Surrogate-model predictions

formula	symmetry	case	theory	remark	result
zinc-blende GaSb	F-43m	Hf on Ga's site next to a vacancy of Sb	ML-predicted HSE06	-	binding energy E_b (Hf_Ga^• + V_Sb^• -> (Hf_Ga–V_Sb)^••, positive = bound) 0.24 eV
InGaZnO4	P2/m	As on Ga's site next to La on Ga's site, an ordered alloy	ML-predicted HSE06	shallow levels aren't counted	charge-state transition level (+2/0) referenced to the VBM 2.71 eV
bixbyite In2O3	-	nearest-neighbor Ti_In–Mo_In pair	ML-estimated HSE06	-	binding energy E_b (neutral pair from neutral constituents, positive = bound) -0.29 eV
gallium phosphide (GaP)	-	interstitial vanadium paired with indium substituting for gallium	surrogate HSE06	shallow levels aren't counted	charge-state transition level (+2/+1) referenced to the VBM 0.65 eV
α-Al2O3	R-3c	Fe on Al's site next to Lu on Al's site	ML-estimated HSE06	shallow levels aren't counted	charge-state transition level (−1/−2) referenced to the VBM 7.31 eV
4H-SiC	P63mc	P on Si's site next to Pd on C's site	ML-HSE06	shallow levels aren't counted	charge-state transition level (+1/0) referenced to the VBM 1.4 eV
zinc telluride (ZnTe)	-	hydrogen hopping between interstitial positions, +1 charge state	ML-predicted r2SCAN	-	migration barrier 0.5 eV
fluorite CaF2	-	nearest-neighbor Ni_i–V_F pair	ML-HSE06	-	binding energy E_b (Fermi energy at the conduction band edge, positive = bound) 0.39 eV
hafnium oxide (HfO2)	Pca21, orthorhombic	nearest-neighbor H_i–Cd_Hf pair	estimated HSE06	shallow levels aren't counted	charge-state transition level (+2/+1) under the CBM 5.74 eV
Ge	-	V_Ge-mediated Fe_Ge diffusion, -1 charge state	ML-r2SCAN	-	migration barrier 0.85 eV
monoclinic ZrO2	P21/c, monoclinic	nearest-neighbor N_O–In_Zr pair	surrogate HSE06	-	binding energy E_b (In_Zr^• + N_O^••••• -> (In_Zr–N_O)^••••••, positive = bound) 1.26 eV
aluminum nitride (AlN)	-	nearest-neighbor C_i–Cd_Al pair	estimated HSE06	-	binding energy E_b (Fermi energy at the valence band edge, positive = bound) 1.9 eV
anatase (TiO2)	-	nearest-neighbor Y_Ti–As_O pair	estimated HSE06	shallow levels aren't counted	charge-state transition level (0/−1) referenced to the VBM 2.67 eV
c-BAs	-	nearest-neighbor V_As–Al_B pair	estimated HSE06	-	binding energy E_b (neutral pair from neutral constituents, positive = bound) 1.54 eV
Si	-	nearest-neighbor Ge_Si–Ag_Si pair	estimated HSE06	-	binding energy E_b (Fermi energy at the valence band edge, positive = bound) 0.14 eV
cubic Y2O3	Ia-3	Cd on Y's site next to a vacancy of Y	ML-estimated HSE06	shallow levels aren't counted	charge-state transition level (+1/0) referenced to the VBM 0.94 eV
zinc-blende GaAs	F-43m	F on As's site next to In on Ga's site	surrogate HSE06	-	binding energy E_b (neutral pair from neutral constituents, positive = bound) 0.62 eV
Al	-	V_Al-mediated Ga_Al diffusion	ML-r2SCAN	-	migration barrier 0.77 eV
GeO2	P42/mnm	W migration by the interstitial mechanism, rutile, charge +2	estimated r2SCAN	-	migration barrier 2.06 eV
gallium nitride (GaN)	-	nearest-neighbor N_i–La_Ga pair	ML-predicted HSE06	-	binding energy E_b (neutral pair from neutral constituents, positive = bound) 0.26 eV
quartz (SiO2)	P3221, trigonal	nearest-neighbor Be_i–N_O pair	estimated HSE06	-	binding energy E_b (N_O′ + Be_i^•• -> (N_O–Be_i)^•, positive = bound) 4.05 eV
hexagonal La2O3	P-3m1, trigonal	nearest-neighbor Na_La–Al_La pair	ML-estimated HSE06	-	binding energy E_b (Al_La^× + Na_La^× -> (Al_La–Na_La)^×, positive = bound) 0.58 eV
bixbyite Sc2O3	-	nearest-neighbor Mn_Sc–F_O pair	ML-predicted HSE06	-	binding energy E_b (neutral pair from neutral constituents, positive = bound) 2.9 eV
antiferrodistortive TiSrO3	-	nearest-neighbor Nb_Ti–Br_O pair	estimated HSE06	-	binding energy E_b (neutral pair from neutral constituents, positive = bound) -0.21 eV